Estimated by a model fitted to DFT

LaRu2(111) (Fd-3m) on top of MgV2O6(001) (C2/m) / estimated r²SCAN+rVV10 (remark: this method failed a lab check: work of separation) / work of separation 2.3 J/m²
Ba2CaWO6(110) (I4/m) on top of Ba2BiSbO6(01-12) (R-3) / estimated r²SCAN+rVV10 / work of separation 1.4 J/m²